Formula	Symmetry	System	Theory	Remark	Result
1L WSSe (S side down) on an Al (110) electrode	-	-	ML-r²SCAN+rVV10	-	work of adhesion W_adh for rigid separation 0.59 J m⁻²
glassy 86.2HfO₂–6.4La₂O₃–7.4SiO₂ (mol%)	-	-	ML-r2SCAN	a learned potential made the glass	static k value 18.6
Na(110) on ZnO(10−10) (wurtzite structure)	-	-	ML-r²SCAN+rVV10 with HSE06 band edges	-	barrier height Φ_Bn -0.38 eV
Tl2La2B2SeO10	P21/c	-	ML-r2SCAN	without LO-TO splitting	highest optical phonon frequency at Γ 1260 1/cm
amorphous In39Hf26Mo18Sn17 oxide	-	-	ML-r²SCAN+rVV10	a learned potential made the glass	Young modulus 106 GPa
LuInO3	P63cm	(21-30) surface	ML-r2SCAN	-	surface energy 1.15 J m⁻²
Al₃SiWC	P-3m1	-	ML-r2SCAN	-	plasma energy ħω_p 3.92 eV
Lu12Ta3PbO28	C2	-	ML-r2SCAN	-	predicted bandgap energy 0.10 eV
NaCl (110) covered by Pt (111)	-	-	ML-r²SCAN+rVV10	this method failed a lab check	work of interfacial separation per unit area 0.64 J m⁻²
glassy Al₃₅S₆₅	-	-	ML-r2SCAN	a learned potential made the glass	static k value 8.5
ZrAg on β-Ga2O3(001)	-	-	ML-r2SCAN	-	interfacial energy γ -3.25 J m⁻²
rhombohedral RbErO₂ (0001) contacted by hexagonal NiAs (10-10)	-	-	ML-r²SCAN+rVV10 with HSE06 band edges	this method failed a lab check; 4f levels left out	barrier height Φ_Bn 4.35 eV